CuAu(101) on Ti-ended Ti2GaC(0001) (211 MAX structure) by ML-r²SCAN+rVV10 (remark: this method failed a lab check) → work of separation 4.18 J/m²
α-cristobalite-type SiO₂ (111)–Na (110) interface by ML-r²SCAN+rVV10 (remark: this method failed a lab check) → work of separation 0.92 J/m²
B-terminated MgB₂ (0001)–Pd (111) interface by ML-r²SCAN+rVV10 (remark: this method failed a lab check) → work of separation 4.66 J/m²
Be(0001) on Li3PO4(110) (lithiophosphate structure) by ML-r²SCAN+rVV10 (remark: this method failed a lab check) → work of separation 0.39 J/m²
Nb(110) on Ta-ended TaN(10−12) (tungsten carbide structure) by ML-r²SCAN+rVV10 (remark: this method failed a lab check) → work of separation 4.16 J/m²
LaPO₄ (010)–Ni (001) interface by ML-r²SCAN+rVV10 (remark: this method failed a lab check) → work of separation 0.85 J/m²
NbB (010)–K (110) interface by ML-r²SCAN+rVV10 (remark: this method failed a lab check) → work of separation 0.87 J/m²
TeO₂ (101)–Ru (0001) interface by ML-r²SCAN+rVV10 (remark: this method failed a lab check) → work of separation 1.49 J/m²
corundum-type Ga₂O₃ (112̄0)–Mg (0001) interface by ML-r²SCAN+rVV10 (remark: this method failed a lab check) → work of separation 1.85 J/m²
Hf-terminated SrHfO₃ (101)–W (110) interface by ML-r²SCAN+rVV10 (remark: this method failed a lab check) → work of separation 1.88 J/m²
Pt3Sn(111) on YAlO3(100) (orthorhombic perovskite structure) by ML-r²SCAN+rVV10 (remark: this method failed a lab check) → work of separation 1.26 J/m²
NbSi₂ (0001)–Au (001) interface by ML-r²SCAN+rVV10 (remark: this method failed a lab check) → work of separation 2.83 J/m²